Estimated by a model fitted to DFT

4H-SiC, N substituting for Si beside F in place of one C atom | ML-estimated HSE06 (remark: shallow levels aren't counted) | +3/+2 level, VBM-referenced: 0.12 eV
ceria (CeO2) in Fm-3m, Sn on the Ce site beside Si at a Ce site | surrogate HSE06 (remark: shallow levels aren't counted) | transition level above valence band (0/-1): 3.24 eV
β-Si3N4, interstitial Cr paired with a Cr atom at an interstitial site | estimated HSE06 (remark: shallow levels aren't counted) | transition level below conduction band (+3/+2): 5.29 eV
2H-MoS2 in P63/mmc, extra Fe atom between lattice sites paired with Sn substituting for Mo at nearest-neighbour distance | surrogate HSE06 | binding energy with pair and constituents neutral: 2.58 eV